Rough figures, taken from calculations and perturbed at random

4H-SiC [P63mc], Cl on C's site next to a vacancy of C; approximate HSE06 (remark: Cl_C–v_C(+1) has rearranged away from the named sites); ε(1+/2+) − Ev 1.18 eV
zinc-blende GaAs, As–C complex (As_Ga–C_As); approximate HSE06; association energy for neutral defects (positive means attraction) 1.22 eV
anatase (TiO₂), Y–H complex (Y_Ti–Hᵢ); approximate HSE06; association energy for EF at the CBM (positive means attraction) 0.18 eV
sapphire (Al₂O₃), Ga–N complex (Ga_Al–N_O); approximate HSE06; ε(0/1+) − Ev 1.16 eV
SiGe [F-43m], Zn migration by the interstitial mechanism, ordered zinc-blende, charge +2; approximate r2SCAN; Em (3D) 0.94 eV
diamond cubic Si, B–Si complex (B_Si–Siᵢ); approximate HSE06; association energy for (B_Si–Siᵢ) (q = +1) from B_Si (q = -1) + Siᵢ (q = +2) (positive means attraction) 1.54 eV
zinc-blende InP [F-43m], Si on In's site next to a vacancy of P; approximate HSE06; ε(2+/3+) − Ev 0.03 eV
monoclinic HfO2 [P21/c], Nb on Hf's site next to Si on Hf's site; approximate HSE06; ε(2-/1-) − Ev 5.1 eV
β-Ga₂O₃, Be–H complex (Be_Ga–Hᵢ); approximate HSE06; association energy for (Be_Ga–Hᵢ) (q = +1) from Be_Ga (q = 0) + Hᵢ (q = +1) (positive means attraction) 0.64 eV
diamond-cubic Ge, Al–B complex (Al_Ge–B_Ge); approximate HSE06; association energy for EF at the VBM (positive means attraction) -0.38 eV
HfZrO₄ [Pc], C–Ta complex (C_O–Ta_Hf), an ordered alloy; approximate HSE06; association energy for (C_O–Ta_Hf) (q = -1) from C_O (q = -2) + Ta_Hf (q = +1) (positive means attraction) 1.44 eV
GaP [F-43m], Al migration by the interstitial mechanism, zinc-blende, charge +1; approximate r2SCAN; Em (3D) 1.49 eV
alpha-quartz SiO₂ [P3₂21], Hf–Na complex (Hf_Si–Naᵢ); approximate HSE06 (remark: the host may rearrange around Hf_Si–Na_i(-1); the host may rearrange around Na_i(-1)); association energy for (Hf_Si–Naᵢ) (q = -1) from Hf_Si (q = 0) + Naᵢ (q = -1) (positive means attraction) 0.85 eV
wurtzite GaN [P6₃mc], Sc–vacancy complex (Sc_Ga–Vac_Ga); approximate HSE06 (remark: Sc_Ga–v_Ga can rearrange into a lower defect); association energy for (Sc_Ga–Vac_Ga) (q = +1) from Sc_Ga (q = 0) + Vac_Ga (q = +1) (positive means attraction) -0.52 eV
bixbyite In₂O₃, Ga–Zn complex (Ga_In–Zn_In); approximate HSE06; association energy for neutral defects (positive means attraction) 0.13 eV
monoclinic ZrO₂ [P2₁/c], Al–Al complex (Al_Zr–Al_Zr); approximate HSE06; ε(2-/0) − Ev 1.47 eV
ZrSiO4 [I41/amd], F on O's site next to F on O's site; approximate HSE06 (remark: F_O–F_O(0) has rearranged away from the named sites; the host may rearrange around F_O–F_O(0); the host may rearrange around F_O(-1)); association energy for (F_O–F_O) (q = 0) from F_O (q = -1) + F_O (q = +1) (positive means attraction) 1.13 eV